Output of a DFT surrogate for possibly hypothetical materials.

ML-r2SCAN+rVV10 gives HgCd7Te8 (F-43m) a mean lattice thermal conductivity with one isotope of each element at 300 K by the Boltzmann equation in r2SCAN of 1.80 W/(m K).